1. Na5SrNbP4 (Cc): ML-HSE electronic permittivity 6.0
2. junction between zinc telluride and In₀.₅Al₀.₅As₀.₁₂₅P₀.₈₇₅ on In₀.₈₇₅Al₀.₁₂₅As(001): ML-HSE06 + SOC (remark: this method failed a lab check) hole barrier from the first layer into the second 0.3 eV
3. Mn3Ni9Cd8In (R-3m): ML-r²SCAN plasma frequency 4.7 eV
4. PaOs₂ (P6₃/mmc): ML-r²SCAN shear modulus 37 GPa
5. Ag₂HgSnTe₃S (Cm), La at the Ag position (La_{Ag}): ML-HSE (remark: further charges may be stable) transition level above valence band (+1/0) 0.5 eV
6. AlIn₃Si₂O₁₀ (Imm2): ML-r2SCAN+rVV10 predicted band gap 2.9 eV
7. Ba₆CdPt₂ (P6̄2m), (112̄0)-oriented surface: ML-r²SCAN surface energy 0.4 J/m²
8. titanium(0001)/fluorite-type lead fluoride (111) stack: ML-r2SCAN+rVV10 with HSE06 band edges electron barrier 2.1 eV
9. interface between a-Al₀.₈Y₀.₂O₁.₂₉N₀.₁₄ and gallium nitride: ML-r2SCAN with hybrid band edges (remark: a learned potential made the glass; this method failed a lab check) electron barrier 2.1 eV
10. rhombohedral KErS₂(101̄4)/rhombohedral antimony triiodide (011̄2) interface: ML-r2SCAN+rVV10 (remark: this method failed a lab check) work of separation 0.4 J/m²
11. CaUBr6 (C2/c): ML-r2SCAN+rVV10 mean electron effective mass 17 electron masses
12. LaTiSbO6 (P312): ML-r²SCAN hole mass 4 m_e
13. Li₄Sn₃Te₄Se₄ (R3̄): ML-r²SCAN shear modulus 13 GPa
14. molybdenum(110)/monoclinic tungsten trioxide-type tungsten trioxide (1̄01) stack: ML-r2SCAN+rVV10 (remark: this method failed a lab check) work of separation 1.7 J/m²
15. Si0.09375Ge0.90625/Si0.25Ge0.75 on Si(001): ML-HSE06 + SOC (remark: this method failed a lab check) hole barrier from the first layer into the second 0.2 eV
16. AgNbO₂F₂ (Cmmm), (221)-oriented surface: ML-r²SCAN ionization potential 6.9 eV
17. P42/mnm TiO2(101) on P21/m Zn3Mo2O9(10-2): ML-r2SCAN+rVV10 with HSE06 band edges valence offset (film less substrate) 0.3 eV
18. Sr₂Al₂O₅ (Ima2), (110)-oriented surface, from the bulk band edges: ML-HSE ionization potential 4.2 eV
19. Zr8C2N (P4mm): ML-LDA bulk modulus 144 GPa
20. Li₂CeF₆ (Aem2), absolute temperature 300 K: ML-r²SCAN isotopically pure lattice thermal conductivity 2.2 W/(m K)
21. body-centered cubic Ta, isolated Sb impurity: ML-r²SCAN heat of solution from its element -0.5 eV
22. Sr₃Fe(BO₃)₃ (R3̄), (112̄0)-oriented surface, from the bulk band edges: ML-r²SCAN ionization potential 4.0 eV
23. junction between Hg₀.₁₈₇₅Mg₀.₈₁₂₅Se₀.₁₈₇₅Te₀.₈₁₂₅ and Hg₀.₅Cd₀.₅S₀.₁₂₅Te₀.₈₇₅ on CdS₀.₁₈₇₅Te₀.₈₁₂₅(001): ML-HSE06 + SOC (remark: this method failed a lab check) hole barrier from the first layer into the second -0.6 eV
24. Fe₂F₅ (P1̄), (3̄11)-oriented surface: ML-r2SCAN+U ionization potential 6.6 eV
25. LuInS₃ (Cmc2₁): ML-optB86b-vdW formation energy -1.4 eV per atom
26. ScOS (C2/m): ML-r²SCAN predicted band gap 1.7 eV
27. Fe3Pt on GaN(0001): ML-r2SCAN with HSE06 band edges (remark: this method failed a lab check) electron barrier 1.3 eV
28. Hf₃Al₃CrFe₅Cu₂Rh₇ (P6̄2m): ML-r²SCAN plasma frequency 2.6 eV
29. amorphous Zr61W27Fe6P6: ML-r²SCAN (remark: a learned potential made the glass) formation energy 0.0 eV/atom
30. FeNiAs (Pm): ML-r²SCAN plasma frequency 1.7 eV
31. As₂₉Ga₁₁Ge₁₆Sb₂₁Te₂₃ glass: an ML model of a learned potential density 5.4 g/cm³
32. GaV₃O₉ (Pm): ML-r²SCAN formation energy -2.4 eV per atom